Estimates, from a fitted model

Hint: Bi(DyO<sub>2</sub>)<sub>3</sub> has an ML-estimated high-frequency dielectric constant of 4.6.
Sample: Sn0.22Pb0.78Se. Known ML-estimated high-frequency dielectric constant: 23.